Surrogate-model predictions for known or invented materials (not first-principles results).

At the ML-r²SCAN level, MgAgAs-type YAuPb shows a Poisson ratio of 0.288. According to ML-r²SCAN, RbVO2(HPO4) [Pbca] has a Poisson ratio of 0.271. According to ML-r²SCAN, BaThGa₃Si [No. 82] has a Poisson ratio of 0.210. According to ML-r²SCAN, Ba₂Nb₂In₃ [No. 12] has a Poisson ratio of 0.292. At the ML-r²SCAN level, ordered PdGa₀.₅Al₀.₅ [No. 123] shows a Poisson ratio of 0.369. According to ML-r²SCAN, YbGa₃Ge₂ [No. 194] has a Poisson ratio of 0.284. At the ML-r²SCAN level, Y₆Si₇Ag₂S₂₁O₃ [No. 12] shows a Poisson ratio of 0.317. At the ML-r²SCAN level, HfBi₄Au₈O [No. 99] shows a Poisson ratio of 0.407. According to ML-r²SCAN, Sc3Cr2In3Sn12 [I4mm] has a Poisson ratio of 0.293. At the ML-r2SCAN+rVV10 level, SVTe₃ [No. 2] shows a Poisson ratio of 0.276. According to ML-r²SCAN, Nd3Ti2O9 [P-1] has a Poisson ratio of 0.316. At the ML-r²SCAN level, Ca₆PdIn₃ [No. 11] shows a Poisson ratio of 0.273. At the ML-r2SCAN+U level, Ca₂CrNbO₆ [No. 14] shows a Poisson ratio of 0.260. According to ML-r2SCAN+rVV10, tricalcium dinitride [No. 164] has a Poisson ratio of 0.330. At the ML-r²SCAN level, Y₃NiPt₁₃Au₃ [No. 156] shows a Poisson ratio of 0.349. At the ML-r²SCAN level, SrNi₁₂B₆ [No. 166] shows a Poisson ratio of 0.270.